compound, symmetry, case, theory, specific surface energy [J/m²]
Y3CuO5, P63/mmc, (10-10) surface, ML-DFT-r2SCAN, 0.89